According to ML-r²SCAN, rhombohedral InNbZr4Ge7C2 (space group R32) has a Debye temperature θD of 423 K.
At the ML-r²SCAN level, tetragonal GaZn2BaGe (space group I4mm) shows a Debye temperature θD of 292 K.